# Surrogate-model predictions for materials that may not exist

- Sc2SbTe [P4/mmm]: ML-r2SCAN+rVV10 intraband plasma frequency 4.07 eV
- Ti8V3Fe9TcOs [Cmmm]: ML-r²SCAN intraband plasma frequency 3.52 eV
- Y5Be9Nb7C6N12 [P1]: ML-r²SCAN intraband plasma frequency 2.75 eV
- Cu2SnV3S6 [P-62m]: ML-r²SCAN intraband plasma frequency 1.90 eV